Ac2NbO7Sc (space group No. 74) by ML-r2SCAN → volume per atom 14 Å³ per atom
C3Cr2Ti2 (space group No. 12) by ML-PBEsol → volume per atom 10.1 Å³ per atom